All values below are estimates from a machine-learned model of what the named method would give, not calculations or measurements. Some random noise has been added.

The ML-HSE06 data give the neutral-pair binding energy (positive when the pair is more stable than its separate neutral parts) for In substituting for Ge next to an interstitial Ni atom in Ge (Fd-3m) as 1.01 eV.
With ML-HSE06, the binding energy (neutral pair relative to its separate neutral parts, positive if bound) for W at a site normally held by Si adjacent to C occupying one Si site in SiGe (F-43m) is about 0.7 eV.
ML-HSE06 interstitial trapping energy (energy before capture minus energy after, neutral charge states throughout) for a single Li interstitial trapped by the C3V complex in silicon: 2.62 eV.
The short answer is that the ML-HSE06 interstitial binding energy (relative to the existing neutral cluster and a distant neutral interstitial, positive if bound) for the Na interstitial trapped by a vacancy with three Te on neighbouring lattice sites in silicon is 1.1 eV.
Question: For germanium containing one B atom in an interstitial position attached to the vacancy-dopant cluster Al4V (remark: all defects neutral), what is the binding energy of the added interstitial in ML-HSE06? Answer: about 4.5 eV.
Here the total binding energy (neutral cluster relative to all its separate neutral parts, positive if bound) for a complex of one vacancy and one Zn and two Mg on adjoining lattice sites in Ge (Fd-3m) is given by ML-HSE06 as 3.2 eV.
The short answer is that the ML-HSE06 interstitial-to-cluster binding energy for an interstitial Ru atom held at a cluster of two Sb substituted next to a vacancy in Ge (Fd-3m) (remark: all defects neutral) is 2.8 eV.
We consider one W atom in an interstitial position as a nearest neighbour of the In_Ge substitutional defect in SiGe, ordered as zinc blende (the real alloy is random), for which the ML-HSE06 defect-pair binding energy (all species neutral, positive for attraction) is 1.5 eV.
We consider a defect pair in silicon with an extra vanadium atom between lattice sites next to interstitial Cr, for which the ML-HSE06 defect binding energy (pair and separate parts all uncharged, positive means bound) is about 1.20 eV.
The short answer is that the ML-HSE06 interstitial-to-cluster binding energy for a vacant site bordered by one Bi in substitutional positions in silicon after capturing interstitial Au (remark: all defects neutral) is 4.9 eV.
Property: cluster binding energy (isolated neutral vacancy and dopants minus the neutral cluster); system: the BP2V cluster in Si (Fd-3m); ML-HSE06 value: 4.4 eV.
Based on ML-HSE06, the neutral-pair binding energy for the Pd_i defect immediately neighbouring N at a site normally held by Si in SiGe is estimated at 0.94 eV.
The short answer is that the ML-HSE06 binding energy (neutral pair relative to its separate neutral parts, positive if bound) for an extra H atom between lattice sites as a nearest neighbour of Co at a site normally held by Si in Si (Fd-3m) is 2.4 eV.
Here the pair dissociation energy (energy needed to split the neutral pair into isolated neutral defects) for Mg on the Ge sublattice as a nearest neighbour of the Ba-on-Ge substitution in Ge is given by ML-HSE06 as 2.2 eV.
In the case of SiGe (F-43m) containing Br on the Ge sublattice and the Si monovacancy as nearest neighbours, the complex binding energy (sum of the two neutral formation energies minus that of the neutral pair) from ML-HSE06 is about 2.9 eV.
Question: For the dopant-decorated vacancy Al3V in Si (Fd-3m) with one Hf atom in an interstitial position attached (remark: all defects neutral), what is the binding energy of the added interstitial in ML-HSE06? Answer: 2.07 eV.
In ML-HSE06, the pairing energy (isolated neutral defects minus neutral pair, positive if bound) associated with the first-neighbour pair formed by the Ni-on-Ge substitution and an interstitial F atom in SiGe is 0.68 eV.
Modelling a vacancy with two Bi on neighbouring lattice sites in germanium with one S atom in an interstitial position attached with ML-HSE06, one finds that the attachment energy (one extra neutral interstitial joining a neutral cluster, positive if bound) is 2.2 eV.
